ML estimates for possibly hypothetical materials (not simulated directly).

With ML-r²SCAN, we obtain for TlAcMo2O8 (P4/nnc) a maximum phonon gap width Δω_max of 346 cm⁻¹.
Calculations on Sr₃GaP₃ (strontium gallium phosphide) (Cmce) with ML-r2SCAN+rVV10 yield a maximum phonon gap width Δω_max of 19 cm⁻¹.
With ML-r2SCAN+rVV10, we obtain for ordered Sn₀.₅Ge₀.₅Te (P2₁/c) a maximum phonon gap width Δω_max of 6 cm⁻¹.
Calculations on Nb5In28Ga2Si7N25 (P4/mmm) with ML-r²SCAN yield a maximum phonon gap width Δω_max of 130 cm⁻¹.
With ML-r²SCAN, we obtain for Sr₂InRuO₆ (strontium indium ruthenium oxide) (Cm) a maximum phonon gap width Δω_max of 61 cm⁻¹.
Calculations on Ca₄PbS₅ (calcium lead sulfide) (I4) with ML-r2SCAN+rVV10 yield a maximum phonon gap width Δω_max of 0 cm⁻¹.
With ML-r2SCAN+rVV10, we obtain for Zn₄Se₃Br₂ (I4̄m2) a maximum phonon gap width Δω_max of 6 cm⁻¹.
Calculations on Hg(NH₂)Cl (Pmma) with ML-r2SCAN+rVV10 yield a maximum phonon gap width Δω_max of 1754 cm⁻¹.
With ML-r²SCAN, we obtain for Sr₃La₄O₉ (strontium lanthanum oxide) (R3) a maximum phonon gap width Δω_max of 26 cm⁻¹.
With ML-r²SCAN, we obtain for RbCu3O2 (P-3m1) a maximum phonon gap width Δω_max of 187 cm⁻¹.
Calculations on Si4TeSe7 (P2) with ML-r²SCAN yield a maximum phonon gap width Δω_max of 84 cm⁻¹.
Calculations on cotunnite-type CaF₂ with ML-r²SCAN yield a maximum phonon gap width Δω_max of 0 cm⁻¹.
With ML-r²SCAN, we obtain for LaBiHfS₃ (lanthanum bismuth hafnium sulfide) (Cmcm) a maximum phonon gap width Δω_max of 20 cm⁻¹.
Calculations on Li₄TaNb₃O₁₂ (lithium tantalum niobium oxide) (R3) with ML-r²SCAN yield a maximum phonon gap width Δω_max of 133 cm⁻¹.
Calculations on MgNbMoO₆ (magnesium niobium molybdenum oxide) (P4₂nm) with ML-r2SCAN+U yield a maximum phonon gap width Δω_max of 42 cm⁻¹.
Calculations on Al₄Zn₃Ga₂O₁₂ (aluminum zinc gallium oxide) (P4₁22) with ML-r2SCAN+U yield a maximum phonon gap width Δω_max of 1 cm⁻¹.
Calculations on ScLiGeO4 (Pnma) with ML-r²SCAN yield a maximum phonon gap width Δω_max of 78 cm⁻¹.
With ML-r2SCAN+rVV10, we obtain for HgCd₂Se₃ (mercury cadmium selenide) (Cc) a maximum phonon gap width Δω_max of 16 cm⁻¹.
With ML-r2SCAN+rVV10, we obtain for PbC4NH5O2 (P-1) a maximum phonon gap width Δω_max of 1436 cm⁻¹.
With ML-r²SCAN, we obtain for Sc₂TeS₂ (Cc) a maximum phonon gap width Δω_max of 1 cm⁻¹.
With ML-r²SCAN, we obtain for ZnBeO₂ (zinc beryllium oxide) (Cm) a maximum phonon gap width Δω_max of 11 cm⁻¹.
Calculations on Li₄AlGa₃H₁₆ (lithium aluminum gallium hydride) (Cmcm) with ML-r²SCAN yield a maximum phonon gap width Δω_max of 572 cm⁻¹.
Calculations on SrMnIn₄Se₈ (strontium manganese indium selenide) (R3m) with ML-r2SCAN+rVV10 yield a maximum phonon gap width Δω_max of 4 cm⁻¹.
With ML-r²SCAN, we obtain for HgIn₂TeS₆ (C2/c) a maximum phonon gap width Δω_max of 17 cm⁻¹.